formula  symmetry  system  theory  remark  E(+/0) - E_VBM [eV]
zirconium molybdate  #12  hydrogen at an interstitial site  ML-r2SCAN+rVV10 with HSE06 band edges  further charges may be stable  3.49
Cu2HgIn2S5  #8  hydrogen at an interstitial site  ML-r2SCAN with HSE06 band edges  further charges may be stable  0.72
calcium stannate  #148  oxygen self-interstitial  ML-hybrid DFT (HSE06)  further charges may be stable  1.13
CsKWS4  #11  hydrogen at an interstitial site  ML-hybrid DFT (HSE06)  further charges may be stable  1.93